Surrogate-model predictions

- 4H-SiC, Be on Si's site next to Re on C's site: estimated HSE06 binding energy of the -1 complex 2.62 eV
- monoclinic HfO2 [P21/c], nearest-neighbor pair of a Be_i interstitial and Sr at a Hf site: ML-estimated HSE06 binding energy of the 0 complex 1.34 eV